lanthanum bismuth selenide (La6Bi5Se) (space group C2/m), selenium diffusing interstitially, path: the easiest by ML-r2SCAN+rVV10 on a learned potential's paths -> migration barrier E_m 0.98 eV
In0.6875Al0.3125P/Al0.375Ga0.625As heterojunction, pseudomorphic on InP(001) by ML-HSE06+SOC (remark: this method failed a lab check) -> conduction band offset (Al0.375Ga0.625As relative to In0.6875Al0.3125P) -0.15 eV
MgGe2SnO6 (space group R3) by ML-r2SCAN meta-GGA -> bulk modulus B_0 72 GPa
Pnma Sb2S3(100) on Fd-3m C(110) by ML-r2SCAN+rVV10 with HSE06 band edges -> valence band offset (Sb2S3 relative to C) 0.58 eV